Neural-network predictions for possibly hypothetical materials (not simulated directly)

With ML-r2SCAN+rVV10 with HSE06 band edges, we obtain for FeCo(110) (Pm-3m) on an AlGaN2(100) (Pmc21) [wurtzite (11-20)] substrate (remark: this method failed a lab check) an n-type SBH of 1.9 eV.

Calculations on the AgSbO3/NaSbO3 interface, pseudomorphic on LSAT(001) with an ML model of a dielectric-dependent hybrid + spin-orbit coupling (remark: this method failed a lab check) yield a CBO (NaSbO3 − AgSbO3) of 1.0 eV.